Approximate values: calculated results with some random noise added.

The approximate HSE06 pair binding energy for neutral defects (isolated defects minus complex) for a substitutional F impurity at the O site adjacent to a substitutional La impurity at the Sr site in tetragonal strontium titanate (I4/mcm) (remark: sensitive to the host's soft mode; the perfect host can distort, which the reference lacks) is about -0.47 eV.
Density functional theory with approximate HSE06 puts the pair binding energy for neutral defects (isolated defects minus complex) for a H interstitial adjacent to a H interstitial in molybdenite (molybdenum disulfide) (P6_3/mmc) at 1.81 eV.
When C on P's site next to interstitial H in zinc-blende InP (F-43m) is treated with approximate HSE06, the pair binding energy for neutral defects (isolated defects minus complex) is 2.74 eV.
For the pair binding energy for neutral defects (isolated defects minus complex) for a substitutional Be impurity at the Si site adjacent to a substitutional Ti impurity at the Si site in 4H-silicon carbide (P6_3mc), the approximate HSE06 value is about 0.3 eV.
